Estimated by a model fitted to DFT

{"formula": "Si", "case": "substitutional lutetium adjacent to substitutional palladium", "xc": "estimated HSE", "binding energy (positive if they attract) (between neutral defects) [eV]": 1.27}
{"formula": "Si2N2O", "sg": "Cmc21", "case": "B on Si's site next to Mg on Si's site", "xc": "ML-estimated HSE", "remark": "shallow levels aren't counted", "transition level above valence band (0/-1) [eV]": 1.45}
{"formula": "La2O3", "sg": "No. 164", "case": "diffusion of interstitial silicon, hexagonal, q = -2", "xc": "ML-predicted HSE", "migration barrier [eV]": 1.17}
{"formula": "GaN", "case": "germanium substitutional on gallium adjacent to a niobium substitutional on gallium", "xc": "ML-predicted HSE", "remark": "shallow levels aren't counted", "transition level above valence band (+3/+2) [eV]": 1.61}
{"formula": "ZnO", "case": "diffusion of interstitial iron, q = +3", "xc": "ML-predicted HSE", "migration barrier [eV]": 0.98}
{"formula": "C", "sg": "No. 227", "case": "native carbon interstitial adjacent to copper at an interstitial site", "xc": "surrogate HSE", "binding energy (positive if they attract) (C_i(-1) + Cu_i(0) → C_i–Cu_i(-1)) [eV]": 4.52}
{"formula": "alpha-quartz SiO2", "case": "hafnium substitutional on silicon adjacent to a phosphorus substitutional on oxygen", "xc": "surrogate HSE", "binding energy (positive if they attract) (Hf_Si(0) + P_O(-1) → Hf_Si–P_O(-1)) [eV]": 0.41}
{"formula": "BN", "sg": "No. 216", "case": "potassium substitutional on boron adjacent to a boron monovacancy", "xc": "ML-estimated HSE", "remark": "shallow levels aren't counted", "transition level above valence band (+1/0) [eV]": 0.99}
{"formula": "C-type Y2O3", "case": "chlorine substitutional on oxygen adjacent to a silicon substitutional on yttrium", "xc": "estimated HSE", "binding energy (positive if they attract) (Cl_O(-1) + Si_Y(-2) → Cl_O–Si_Y(-3)) [eV]": 1.69}
{"formula": "α-SnO", "case": "hafnium substitutional on tin adjacent to a hafnium substitutional on tin", "xc": "estimated HSE", "binding energy (positive if they attract) (Hf_Sn(0) + Hf_Sn(0) → Hf_Sn–Hf_Sn(0)) [eV]": 0.11}
{"formula": "zinc-blende ZnS", "sg": "F-43m", "case": "Be on Zn's site next to Hf on Zn's site", "xc": "surrogate HSE", "binding energy (positive if they attract) (between neutral defects) [eV]": 0.23}
{"formula": "zinc-blende GaAs", "sg": "F-43m", "case": "Ag on Ga's site next to a vacancy of Ga", "xc": "surrogate HSE", "binding energy (positive if they attract) (Ag_Ga(-1) + v_Ga(-2) → Ag_Ga–v_Ga(-3)) [eV]": 0.13}
{"formula": "monoclinic ZrO2", "case": "calcium substitutional on zirconium adjacent to a tungsten substitutional on zirconium", "xc": "ML-HSE", "binding energy (positive if they attract) (Ca_Zr(-2) + W_Zr(0) → Ca_Zr–W_Zr(-2)) [eV]": 0.15}
{"formula": "HfSiO4", "sg": "No. 141", "case": "diffusion of interstitial vanadium, zircon-type, q = +1", "xc": "ML-estimated r²SCAN", "migration barrier [eV]": 0.99}
{"formula": "4H-SiC", "case": "aluminum substitutional on carbon adjacent to a chlorine substitutional on silicon", "xc": "surrogate HSE", "binding energy (positive if they attract) (Al_C(-1) + Cl_Si(+2) → Al_C–Cl_Si(+1)) [eV]": 2.87}
{"formula": "m-HfO2", "case": "phosphorus substitutional on hafnium adjacent to fluorine at an interstitial site", "xc": "surrogate HSE", "remark": "shallow levels aren't counted", "transition level above valence band (+2/+1) [eV]": 0.29}
{"formula": "InGaZnO4", "sg": "P2/m", "case": "Si on Ga's site next to a vacancy of Ga, an ordered alloy", "xc": "ML-estimated HSE", "binding energy (positive if they attract) (Fermi level at the valence band's top) [eV]": 0.59}
{"formula": "bixbyite In2O3", "sg": "No. 206", "case": "chlorine substitutional on oxygen adjacent to a zirconium substitutional on indium", "xc": "surrogate HSE", "binding energy (positive if they attract) (between neutral defects) [eV]": -0.59}
{"formula": "bixbyite Sc2O3", "case": "copper substitutional on scandium adjacent to an yttrium substitutional on scandium", "xc": "surrogate HSE", "binding energy (positive if they attract) (Cu_Sc(-2) + Y_Sc(0) → Cu_Sc–Y_Sc(-2)) [eV]": 0.27}
{"formula": "beta-Si3N4", "case": "zirconium substitutional on silicon adjacent to oxygen at an interstitial site", "xc": "ML-estimated HSE", "binding energy (positive if they attract) (Zr_Si(0) + O_i(0) → Zr_Si–O_i(0)) [eV]": 0.95}
{"formula": "GaP", "case": "diffusion of interstitial nitrogen, q = +2", "xc": "surrogate r²SCAN", "migration barrier [eV]": 1.53}
{"formula": "β-Ga2O3", "sg": "C2/m", "case": "Ca on Ga's site next to Ni on Ga's site", "xc": "ML-estimated HSE", "binding energy (positive if they attract) (Ca_Ga(-1) + Ni_Ga(0) → Ca_Ga–Ni_Ga(-1)) [eV]": 0.16}
{"formula": "CaF2", "sg": "No. 225", "case": "diffusion of interstitial hafnium, fluorite-type, q = +4", "xc": "ML-estimated HSE", "migration barrier [eV]": 2.98}
{"formula": "HfZrO4", "sg": "Pc", "case": "Br on O's site next to Ti on Zr's site, an ordered alloy", "xc": "estimated HSE", "remark": "shallow levels aren't counted", "transition level above valence band (-1/-2) [eV]": 5.22}
{"formula": "wurtzite AlN", "sg": "P63mc", "case": "In on Al's site next to interstitial Fe", "xc": "ML-HSE", "binding energy (positive if they attract) (between neutral defects) [eV]": 0.16}
{"formula": "Ge", "case": "substitutional sulfur adjacent to substitutional tellurium", "xc": "estimated HSE", "remark": "shallow levels aren't counted", "transition level below conduction band (+2/0) [eV]": 0.1}
{"formula": "2H-WSe2", "sg": "No. 194", "case": "cadmium substitutional on tungsten adjacent to a titanium substitutional on tungsten", "xc": "estimated HSE", "binding energy (positive if they attract) (Fermi level at the valence band's top) [eV]": 0.51}
{"formula": "GeO2", "sg": "No. 136", "case": "diffusion of interstitial bismuth, rutile, q = +1", "xc": "ML-r²SCAN", "migration barrier [eV]": 1.27}
{"formula": "rhombohedral AlLaO3", "sg": "No. 167", "case": "carbon substitutional on oxygen adjacent to an iodine substitutional on oxygen", "xc": "estimated HSE", "remark": "shallow levels aren't counted", "transition level above valence band (+7/+5) [eV]": 1.71}
{"formula": "CdTe", "case": "diffusion of interstitial carbon, q = +4", "xc": "estimated HSE", "migration barrier [eV]": 1.3}
{"formula": "InP", "case": "phosphorus monovacancy adjacent to potassium at an interstitial site", "xc": "ML-HSE", "binding energy (positive if they attract) (v_P(+1) + K_i(+1) → v_P–K_i(+2)) [eV]": 0.16}
{"formula": "α-Al2O3", "sg": "No. 167", "case": "carbon substitutional on aluminum adjacent to a sulfur substitutional on oxygen", "xc": "surrogate HSE", "binding energy (positive if they attract) (between neutral defects) [eV]": 1.99}